About these data: all values are estimated by a machine-learned model of the named method and are neither calculated nor measured. Some random noise has been added.

Evaluating the relaxed separation work for Cu(111)/LaScO3(100) (orthorhombic perovskite structure) with 5.1e14 atoms/cm² of carbon between film and substrate (remark: this method failed a lab check: a work of adhesion's change between two substrates) with estimated r²SCAN+rVV10 gives 1.39 J/m2.
For a system consisting of an interstitial fluorine atom held at a monovacancy with two Ga substituted in its first shell in diamond cubic Si, the estimated HSE sequential binding energy (energy with which the preformed neutral cluster holds one further neutral interstitial) is 2.89 eV.
The relaxed separation work that estimated r²SCAN assigns to an overlayer of Ba(110) on VC(110) (rock salt structure) with zirconium at 2.33 monolayer coverage at the buried interface (remark: not checked against measurements) is 1.33 J/m2.
In this work, the Eb (neutral defects, energy cost of separating the pair) for the W-B pair (W_Ge–B_i) in α-Ge at the estimated HSE level is 2.2 eV.
If estimated r²SCAN is used for gold at an interstitial site at the interface of Si(100) with an overlayer of Sc3Si5 (AlB2 type with ordered vacancies) (remark: an idealized interface), the resulting energy of segregation (dopant at the optimal interface site minus dopant in the semiconductor) is about -1.60 eV.
Note on a pair made of sodium on the silicon site and gallium on the germanium site in zinc-blende SiGe (ordered alloy structure): binding energy of the complex (neutral defects, positive means attraction) with estimated HSE is about 0.99 eV.
Based on estimated HSE, the binding energy (positive if they attract) (between neutral defects) for a La vacancy paired with As incorporated on the La sublattice in hexagonal La2O3 is estimated at about 3.8 eV.
As for an interface holding aluminum at a coverage of 1/3 ML between In(101) and SrMoO3(110) (cubic perovskite structure) (remark: this method has passed no lab check, and failed one on pairs that react), the relaxed separation energy per unit area with estimated r²SCAN+rVV10 comes out at about 1.45 J/m2.
Turning to the nickel-vacancy pair (Ni(i)–V(N)) in wurtzite GaN, the estimated HSE binding energy (neutral defects, energy cost of separating the pair) amounts to about 3.0 eV.
The estimated r²SCAN+rVV10 functional places the relaxed separation work for Sr-ended SrHfO3(101) (orthorhombic perovskite structure) covered first with 2.3 atoms/nm² of fluorine and then with Au(111) (remark: this method failed a lab check: a work of adhesion's change between two substrates) at 0.7 J/m2.
Going by estimated r²SCAN, the segregation energy (energy change on moving the dopant from inside the semiconductor to its most stable interface site) for scandium at an interstitial site at the interface of Si(100) with an overlayer of V3Ir (remark: an idealized interface) should be -2.61 eV.
Evaluating the association energy (neutral defects, energy released on pairing) for a defect pair of Cu at the Si position and an O interstitial defect (Cu_Si–O_i) in zinc-blende Si0.5Ge0.5 (ordered alloy) with estimated HSE gives 0.1 eV.
The predicted overall binding energy for a monovacancy with four Zn substituted in its first shell in Ge (remark: all defects neutral), using estimated HSE, is about 3.30 eV.
If you need the interfacial work of separation (both surfaces relaxed, impurity retained by the one that binds it more strongly) for the Fe(110)/Zr-ended ZrB2(0001) (aluminium diboride structure) interface after the addition of sulfur at an areal density of 11.5 nm^-2 (remark: this method has passed no lab check, and failed one on pairs that react), estimated r²SCAN+rVV10 gives 2.85 J/m2.
For the Hf3Si2/Si(100) interface with carbon substituting for Si (remark: an idealized interface), the segregation energy (minimum dopant energy over interface sites minus its energy within the semiconductor) at the estimated r²SCAN level of theory is -1.0 eV.
Going by estimated HSE, the pairing energy (neutral pair from neutral constituents, positive = bound) for the tantalum-titanium pair (Taᵢ–Tiᵢ) in molybdenite (molybdenum disulphide) (P6₃/mmc) should be 0.9 eV.
